# Properties predicted by machine learning (not first-principles results)

1. amorphous Ni84Mo8B8: ML-r2SCAN meta-GGA (remark: a learned potential made the glass) density ρ 8.99 g/cm³
2. amorphous Bi55Zr30N15: ML-r2SCAN meta-GGA (remark: a learned potential made the glass) density ρ 8.05 g/cm³
3. amorphous In52Hf35Y13 oxynitride with 45% N: ML-r2SCAN+rVV10 (remark: a learned potential made the glass) density ρ 7.72 g/cm³
4. melt-quenched amorphous Nb–Ti–Sc–Zr–O (14.7 at.% Nb, 12.5 at.% Ti, 2.8 at.% Sc, 1.3 at.% Zr and 68.7 at.% O): ML-r2SCAN+rVV10 (remark: a learned potential made the glass) density ρ 4.31 g/cm³
5. melt-quenched amorphous Si–Li–Zn–O (30.6 at.% Si, 3.2 at.% Li, 1.8 at.% Zn and 64.5 at.% O): ML-r2SCAN+rVV10 (remark: a learned potential made the glass) density ρ 2.33 g/cm³
6. melt-quenched amorphous Si–Ba–Al–Zr–O (19.4 at.% Si, 8.9 at.% Ba, 5.6 at.% Al, 3.4 at.% Zr and 62.8 at.% O): ML-r2SCAN+rVV10 (remark: a learned potential made the glass) density ρ 3.55 g/cm³
7. melt-quenched amorphous Hf–Al–Si–Zr–O–N (15.7 at.% Hf, 10.3 at.% Al, 6.1 at.% Si, 3.6 at.% Zr, 61.2 at.% O and 3.2 at.% N): ML-r2SCAN+rVV10 (remark: a learned potential made the glass) density ρ 6.35 g/cm³
8. melt-quenched amorphous Si–B–P–Al–O (10.7 at.% Si, 9 at.% B, 8 at.% P, 6.9 at.% Al and 65.3 at.% O): ML-r2SCAN+rVV10 (remark: a learned potential made the glass) density ρ 2.25 g/cm³
9. melt-quenched amorphous Si–Ba–B–O–N (26.6 at.% Si, 8.4 at.% Ba, 3 at.% B, 54 at.% O and 8.1 at.% N): ML-r2SCAN+rVV10 (remark: a learned potential made the glass) density ρ 3.23 g/cm³
10. melt-quenched amorphous La–Te–Al–O (14.6 at.% La, 13.4 at.% Te, 9.3 at.% Al and 62.7 at.% O): ML-r2SCAN+rVV10 (remark: a learned potential made the glass) density ρ 5.34 g/cm³
11. melt-quenched amorphous Zr–Mg–Ta–Si–O (13.5 at.% Zr, 7.6 at.% Mg, 6.9 at.% Ta, 6.6 at.% Si and 65.3 at.% O): ML-r2SCAN+rVV10 (remark: a learned potential made the glass) density ρ 5.17 g/cm³
12. melt-quenched amorphous Al–Sr–Y–O (18.4 at.% Al, 14.1 at.% Sr, 10.3 at.% Y and 57.2 at.% O): ML-r2SCAN+rVV10 (remark: a learned potential made the glass) density ρ 4.08 g/cm³